However they are worded, all statements below give machine-learned estimates of the named method's results, not calculations or measurements. Some random noise has been added.

The entry for the Co(i)-Cr(i) associate in zincblende Si0.5Ge0.5 (modeled as an ordered alloy) records the estimated HSE06 pairing energy for neutral pair from neutral constituents (positive means attraction) as 0.9 eV.
The predicted binding energy (neutral pair from neutral constituents, positive means attraction) for Hf on Ge's site next to Ru on Ge's site in diamond-cubic Ge (Fd-3m), using estimated HSE06, is about 1.0 eV.
The estimated HSE06 number for the binding energy (positive if they attract) (between neutral defects) of Ba on Ge's site next to interstitial Ru in zinc-blende SiGe (F-43m, an ordered alloy) is about 3.1 eV.
For interstitial copper trapped by a single P4V defect in diamond cubic Si (Fd-3m), we find the estimated HSE06 interstitial trapping energy (energy before capture minus energy after, neutral charge states throughout) to be 3.80 eV.
Estimated HSE06 predicts the total association energy (energy released when the vacancy and all dopants come together, all species neutral) for the vacancy-dopant cluster PC3V in diamond cubic silicon (#227) to be about 3.3 eV.
Q: What is the estimated HSE06 pair binding energy for neutral defects (positive means attraction) for the cobalt-scandium pair (Co_i–Sc_Si) in zinc-blende Si0.5Ge0.5 (ordered alloy phase)? A: 1.25 eV.
The binding energy (positive if they attract) (between neutral defects) obtained with estimated HSE06 for Re on Ge's site next to interstitial B in diamond-cubic Ge (Fd-3m) is 2.4 eV.
